Machine-learning estimates, not calculations

ZrO2 (P42/nmc), Sc migration by the interstitial mechanism, tetragonal, charge +1; ML-predicted r2SCAN; diffusion barrier 1.65 eV
YOF, La_int(+3), rhombohedral; ML-estimated r2SCAN; activation energy for migration 2.53 eV
HfO2 (Pca21), Si_O–V_O pair with charge -2, polar orthorhombic; surrogate r2SCAN; migration barrier 3.36 eV
SiC (P63mc), Ca migration by the interstitial mechanism, 4H, charge +2; ML-estimated r2SCAN; migration energy 2.38 eV
GeO2 (P3121), Br_O–V_O complex [+3], α-quartz; estimated r2SCAN; activation energy for migration 2.71 eV
TiN (Fm-3m), vacancy-assisted Pt on N sites (with V_N), rock-salt; ML-estimated r2SCAN; migration barrier 4.2 eV
BAs (F-43m), migration of interstitial La, zinc-blende, charge +3; ML-r2SCAN; hopping barrier for long-range diffusion 2.28 eV
ZrSiO4 (I41/amd), interstitially diffusing Be with charge +2, zircon-type; surrogate HSE06; migration enthalpy 0.38 eV
Ge, vacancy-mediated vanadium diffusion on the germanium sublattice, +1 charge state; surrogate r²SCAN; migration barrier 1.19 eV
HfSiO4, Ru_i(+4), zircon-type; surrogate r2SCAN; kinetic barrier to long-range diffusion 1.43 eV
Ga2O3 (C2/m), diffusing Co interstitials [0], β-phase; ML-estimated r2SCAN; activation energy for migration 0.09 eV
α-Al2O3, Se_O bound to a nearest-neighbour O vacancy in charge state 0; surrogate HSE06; diffusion barrier 4.86 eV